Values estimated by a neural network for materials that may not exist.

Task: estimate the ML-DFT (r2SCAN) result for amorphous Si79La16Ta5 oxide (remark: a learned potential made the glass).
Answer: energy of formation -3.0 eV per atom